# Values estimated by a neural network for real and hypothetical materials

We ran ML-r2SCAN shifted to the HSE06 gap on Ba$_8$SrRa$_3$W$_4$O$_{24}$ (P$\bar{1}$) and found that its predicted absorption onset energy minus bandgap is 0.312 eV. We ran ML-r2SCAN+rVV10 shifted to the HSE06 gap on antimony sesquioxide (Sb$_2$O$_3$) (Cmcm) and found that its predicted absorption onset energy minus bandgap is 0.418 eV. We ran ML-r2SCAN+rVV10 shifted to the HSE06 gap on Nb3SeBr3H4 (P3m1) and found that its predicted absorption onset energy minus bandgap is 0.133 eV. We ran ML-r2SCAN shifted to the HSE06 gap on TlTaO4 (P2/c) and found that its predicted absorption onset energy minus bandgap is 0.344 eV.